Estimated by a model fitted to DFT

We ran ML-estimated r2SCAN on the +4 state of interstitial Ti in AlN (wurtzite) and found that its activation energy for migration is 2.02 eV.
When interstitially diffusing Y carrying total charge +3 in zinc-blende ZnSe is calculated with ML-estimated r2SCAN, the migration barrier is 1.3 eV.
When W interstitial, q = +2 in SiC (3C) is calculated with ML-predicted HSE06, the migration enthalpy is 2.36 eV.
We ran surrogate HSE06 on vacancy-assisted Re on Be sites (with V_Be), q = -1 in BeO (P63mc) (wurtzite) and found that its migration enthalpy is 2.63 eV.
We ran surrogate HSE06 on interstitial Ge atoms in charge state +1 in Si2N2O (orthorhombic) and found that its migration barrier is 0.67 eV.
When the 0 state of C_int in HfO2 (Pca21) (polar orthorhombic) is calculated with ML-estimated r2SCAN, the long-range migration barrier is 1.6 eV.
When the Sr interstitial [+2] in AlAs (zinc-blende) is calculated with ML-estimated r2SCAN, the migration barrier is 1.66 eV.
When Re migration by the vacancy mechanism in GaP (F-43m) (zinc-blende, on Ga's site, paired with a vacancy of Ga, charge -2) is calculated with ML-predicted r2SCAN, the migration barrier is 2.47 eV.
We ran ML-estimated r2SCAN on arsenic hopping via vacancies in Ru (P63/mmc) (hcp, on Ru's site, paired with a vacancy of Ru) and found that its rate-limiting migration barrier is 1.98 eV.
When Ge_i^+2 in SnO (P4/nmm) (tetragonal) is calculated with surrogate HSE06, the activation energy for migration is 0.97 eV.
We ran ML-estimated r2SCAN on F migration by the interstitial mechanism in TiO2 (P42/mnm) (rutile, charge -1) and found that its diffusion barrier is 0.6 eV.
We ran ML-estimated HSE06 on Ca migration by the interstitial mechanism in CdTe (F-43m) (zinc-blende, charge +2) and found that its hopping barrier for long-range diffusion is 0.99 eV.
We ran surrogate r2SCAN on the +1 state of the interstitial B atom in InGaZnO4 (P2/m) (ordered crystalline) and found that its migration enthalpy is 1.27 eV.
We ran estimated r2SCAN on P_O bound to a nearest-neighbour O vacancy [-1] in MgO (Fm-3m) (rock-salt) and found that its migration barrier is 4.91 eV.
We ran ML-HSE06 on diffusing Ru interstitials with charge +4 in tetragonal ZrO2 and found that its hopping barrier for long-range diffusion is 2.85 eV.
When the +3 state of Ga(i) in orthorhombic YF3 is calculated with ML-predicted r2SCAN, the rate-limiting migration barrier is 1.53 eV.